Machine-learning estimates, not calculations

compound  case  theory  remark  thermodynamic +2/+1 level above the valence band [eV]
alpha-BeO  Ga on O's site next to interstitial Fe  ML-predicted HSE06  shallow levels aren't counted  2.72